Approximate values from a learned model for possibly hypothetical materials (not calculations).

[ML-DFT-HSE06] Ba2EuAsO6 in C2/m: electronic permittivity = 4.0